La$_{12}$NbSb$_{3}$As$_{4}$O$_{4}$ (F$\bar{4}$3m) by ML-DFT-r2SCAN -> formation energy -1.94 eV per atom
Hf$_{4}$In$_{2}$Co$_{2}$Pt$_{5}$Au$_{3}$ (P4/n) by ML-DFT-r2SCAN -> predicted band gap 0.00 eV
tetragonal NbP(001)/monoclinic La$_{2}$Si$_{2}$O$_{7}$(011) contact by ML-r2SCAN+rVV10 with HSE06 band edges (remark: this method failed a lab check) -> electron barrier 2.51 eV
Pd (Fm-3m), dilute Ru solute by ML-DFT-r2SCAN -> heat of solution from its element 0.49 eV
V$_{2}$BiSbO$_{8}$ (C2/m) by ML-r2SCAN+rVV10 -> formation energy -2.05 eV per atom
amorphous Ta46Nb44C10 oxide by ML-r2SCAN+rVV10 (remark: a learned potential made the glass) -> density 5.52 g/cm³
Y8Hf3S4 (C2/m), (001) surface by ML-DFT-r2SCAN -> surface energy 1.02 J/m²
CuGa$_{2}$Si$_{2}$N$_{5}$ (C2), silicon vacancy migration, ion charge: 2, path: the easiest by ML-HSE06 on a learned potential's paths -> migration barrier 2.74 eV
HgGa$_{2}$Se$_{3}$ (C2/m) by ML-DD-r2SCANH with spin-orbit coupling -> predicted band gap 2.19 eV
MgFe(CO3)2 (P-1), (001) surface, from the bulk band edges by ML-r2SCAN+U -> ionization energy 5.82 eV
amorphous Ge36Ga14S40Se10 by an ML model of a learned potential -> density 3.85 g/cm³
(SiO$_{2}$)$_{0.5}$(Al$_{2}$O$_{3}$)$_{0.163}$(HfO$_{2}$)$_{0.244}$(SrO)$_{0.093}$ glass by ML-r2SCAN+rVV10 (remark: a learned potential made the glass) -> density 4.16 g/cm³
P-43m Cu3TaTe4(110) on F-43m CdTe(110) by ML-r2SCAN+rVV10 (remark: this method failed a lab check) -> work of separation 0.51 J/m²
monolayer HfSe$_{2}$ contacted by NiSi$_{2}$(110) by ML-r2SCAN+rVV10 -> unrelaxed work of separation 0.36 J/m²
amorphous Si55Nb13C19P13 at 2.537 g/cm³ by ML-r2SCAN+rVV10 (remark: a learned potential made the glass) -> formation energy 0.06 eV/atom
Sr$_{2}$MgSO$_{6}$ (I4/m) by ML-HSE06 with spin-orbit coupling where it matters, over all directions -> electron effective mass 0.51 electron masses
amorphous SiO$_{2}$/HfO$_{2}$ with a mixed-oxide dipole layer (50% Ce, 50% Ta) by ML-DFT-r2SCAN (remark: a learned potential made the glass; this method failed a lab check; the HfO2 is largely crystalline) -> threshold shift -0.438 V
CuPdBiS$_{3}$ (P2$_{1}$2$_{1}$2$_{1}$), (120) surface plane by ML-r2SCAN+rVV10 -> surface energy 0.67 J/m²
Ba$_{2}$InNbO$_{6}$ (P4/mmm) by ML-DFT-r2SCAN -> formation energy -2.84 eV per atom
amorphous SiO$_{2}$/HfO$_{2}$ with a mixed-oxide dipole layer (75% Rb, 25% P) by ML-DFT-r2SCAN (remark: a learned potential made the glass; this method failed a lab check; the HfO2 is largely crystalline) -> threshold shift -1.677 V
RbNaSe (P4/nmm) by ML-r2SCAN+rVV10 (remark: without LO-TO splitting) -> highest zone-center phonon 195 cm⁻¹
Zr$_{5}$Sb$_{4}$Sn (P4/mmm) by ML-DFT-r2SCAN -> shear modulus 43.0 GPa
DyZr$_{2}$Pt (P4/mmm), neutral V$_\text{Dy}$ defect, under dysprosium-rich conditions by ML-DFT-r2SCAN -> formation energy 2.14 eV
BaCO$_{3}$ (Pnma), Cl$_\text{O}$ defect by ML-DD-RSH-CAM (remark: further charges may be stable) -> transition level above valence band (+1/0) 5.10 eV